Estimated by a model fitted to DFT

Compound  Method  Remark  Work of separation [J/m²]
P-421c Pd4S(100) on Fm-3m TmN(100)  ML-r2SCAN+rVV10  this method failed a lab check: work of separation  2.4
Nb₂B₃(010) (Cmcm) on PtSn₂(110) (Fm3̄m)  ML-r2SCAN+rVV10  -  2.8
Ag(100) (Fm3̄m) on Cu₂GeTe₃(010) (Imm2)  ML-r2SCAN+rVV10  -  1
Ti₃AlC₂(0001) (P6₃/mmc) on Mo₂GaC(0001) (P6₃/mmc)  ML-r2SCAN+rVV10  -  5.7
P-3m1 NiTe2(0001) on Im-3m Nb(100)  ML-r2SCAN+rVV10  -  2.8
P6/mmm SrPd5(10-10) on C2/c LiTa3O8(010)  ML-r2SCAN+rVV10  this method failed a lab check: work of separation  1.6
C2/m TaAs2(10-1) on Pnnm PtGe2(110)  ML-r2SCAN+rVV10  -  1.2
ScGe₂(010) (Cmcm) on BaCO₃(001) (Pnma)  ML-r2SCAN+rVV10  this method failed a lab check: work of separation  0.7
P21/c LaTaO4(100) on P-43m Cu3TaSe4(110)  ML-r2SCAN+rVV10  -  0.7
Nb₅Te₄(110) (I4/m) on NbTe₂(101̄) (C2/m)  ML-r2SCAN+rVV10  -  0.5
YScO₃(001) (Pnma) on OsSi(110) (P2₁3)  ML-r2SCAN+rVV10  -  2.1
Ag₂SO₄(011) (Fddd) on CaZrO₃(010) (Pnma)  ML-r2SCAN+rVV10  -  1.2
Cr₃C₂(001) (Pnma) on PtSn₂(111) (Fm3̄m)  ML-r2SCAN+rVV10  -  2.3
P4/mmm FePt(101) on P42/mnm TiO2(110)  ML-r2SCAN+rVV10  this method failed a lab check: work of separation  0.9
Zr(0001) (P6₃/mmc) on Rb₂PtC₂(101̄0) (P3̄m1)  ML-r2SCAN+rVV10  this method failed a lab check: work of separation  0.7
CoAl(110) (Pm3̄m) on Th(110) (Fm3̄m)  ML-r2SCAN+rVV10  -  2.9